These calculated values have been blurred a little, so none is exact

{"compound": "sapphire (alumina)", "system": "Hf-for-Al substitution adjacent to a C-for-O substitution (HfAl–CO)", "method": "approximate HSE06", "remark": "C_O–Hf_Al(-3) has rearranged away from the named sites; the host may rearrange around C_O–Hf_Al(-3)", "binding energy (positive if they attract) (C_O(-2) + Hf_Al(-1) → C_O–Hf_Al(-3)) [eV]": 0.86}
{"compound": "wurtzite gallium nitride", "system": "Mg-for-Ga substitution adjacent to an In-for-Ga substitution (MgGa–InGa)", "method": "approximate HSE06", "remark": "a level of In_Ga–Mg_Ga(0) may be missing", "binding energy (positive if they attract) (between neutral defects) [eV]": 0.12}
{"compound": "wurtzite aluminum nitride", "system": "N-site vacancy adjacent to a B-for-Al substitution (VN–BAl)", "method": "approximate HSE06", "remark": "B_Al–v_N(-3) can rearrange into a lower defect; B_Al–v_N can rearrange into a lower defect", "binding energy (positive if they attract) (B_Al(0) + v_N(-2) + e⁻ → B_Al–v_N(-3)) [eV]": 0.69}
{"compound": "monoclinic hafnium oxide", "system": "Lu-for-Hf substitution adjacent to a Ca-for-Hf substitution (LuHf–CaHf)", "method": "approximate HSE06", "remark": "the host may rearrange around Ca_Hf–Lu_Hf(+2); the host may rearrange around Ca_Hf(0)", "binding energy (positive if they attract) (Ca_Hf(0) + Lu_Hf(+1) + h⁺ → Ca_Hf–Lu_Hf(+2)) [eV]": 0.97}
{"compound": "monoclinic ZrO2", "space_group": "P21/c", "system": "Al on Zr's site next to N on O's site", "method": "approximate HSE06", "binding energy (positive if they attract) (Al_Zr(-1) + N_O(+4) → Al_Zr–N_O(+3)) [eV]": 2.79}
{"compound": "4H-SiC", "space_group": "P63mc", "system": "S on C's site next to vanadium (V, which isn't a vacancy) on Si's site", "method": "approximate HSE06", "binding energy (positive if they attract) (S_C(+2) + vanadium_Si(-1) → S_C–vanadium_Si(+1)) [eV]": 1.67}